{"formula": "TiAl₃(101) [I4/mmm]/SrGd₂O₄(100) [Pnma] junction", "xc": "ML-r2SCAN+rVV10", "remark": "this method failed a lab check", "ideal work of separation [J m-2]": 1.30}
{"formula": "LaAsTe(101) [Pnma]/InSe(0001) [P6₃/mmc] junction", "xc": "ML-r2SCAN+rVV10", "remark": "this method failed a lab check", "ideal work of separation [J m-2]": 0.30}
{"formula": "Ti₃Se₄(101̄0) [P6₃/m]/K₃Sb(0001) [P6₃/mmc] junction", "xc": "ML-r2SCAN+rVV10", "remark": "this method failed a lab check", "ideal work of separation [J m-2]": 0.83}
{"formula": "GeSe(001) [Pnma]/SrTa₂O₆(001) [Pnma] junction", "xc": "ML-r2SCAN+rVV10", "remark": "this method failed a lab check", "ideal work of separation [J m-2]": 0.48}
{"formula": "TaVO₅(100) [Pnma]/CuInS₂(101) [I4̄2d] junction", "xc": "ML-r2SCAN+rVV10", "remark": "this method failed a lab check", "ideal work of separation [J m-2]": 0.51}
{"formula": "AgInSe₂(110) [I4̄2d]/LaCuO₂(011̄2) [R3̄m] junction", "xc": "ML-r2SCAN+rVV10", "remark": "this method failed a lab check", "ideal work of separation [J m-2]": 0.70}
{"formula": "Pb(100) [Fm3̄m]/CaSe(100) [Fm3̄m] junction", "xc": "ML-r2SCAN+rVV10", "remark": "this method failed a lab check", "ideal work of separation [J m-2]": 0.47}
{"formula": "Gd₂BiO₂(001) [I4/mmm]/ZrB₂(112̄0) [P6/mmm] junction", "xc": "ML-r2SCAN+rVV10", "remark": "this method failed a lab check", "ideal work of separation [J m-2]": 3.05}
{"formula": "Ag₂GeO₃(010) [P2₁2₁2₁]/InSe(0001) [P6̄m2] junction", "xc": "ML-r2SCAN+rVV10", "remark": "this method failed a lab check", "ideal work of separation [J m-2]": 0.47}
{"formula": "CdCN₂(011̄2) [R3̄m]/SnO₂(100) [P4₂/mnm] junction, lattice match 2", "xc": "ML-r2SCAN+rVV10", "remark": "this method failed a lab check", "ideal work of separation [J m-2]": 0.81}
{"formula": "Fm-3m ZrN(100) on I4/mmm Ba4Sb2O(001)", "xc": "ML-r2SCAN+rVV10", "remark": "this method failed a lab check", "ideal work of separation [J m-2]": 0.70}
{"formula": "Nd(0001) [P6₃/mmc]/HgIn(011̄2) [R3̄m] junction", "xc": "ML-r2SCAN+rVV10", "remark": "this method failed a lab check", "ideal work of separation [J m-2]": 2.16}
{"formula": "Sb₂S₃(100) [Pnma]/Sb₂Te₃(0001) [R3̄m] junction", "xc": "ML-r2SCAN+rVV10", "remark": "this method failed a lab check", "ideal work of separation [J m-2]": 0.26}
{"formula": "I41/a ZrGeO4(001) on Pbca ZnSb(010)", "xc": "ML-r2SCAN+rVV10", "remark": "this method failed a lab check", "ideal work of separation [J m-2]": 0.48}
{"formula": "Fd-3m Pd13Te3(100) on P4mm BaTiO3(100)", "xc": "ML-r2SCAN+rVV10", "remark": "this method failed a lab check", "ideal work of separation [J m-2]": 1.32}
{"formula": "FeSe₂(010) [Pnnm]/AlSb(110) [F4̄3m] junction", "xc": "ML-r2SCAN+rVV10", "remark": "this method failed a lab check", "ideal work of separation [J m-2]": 1.03}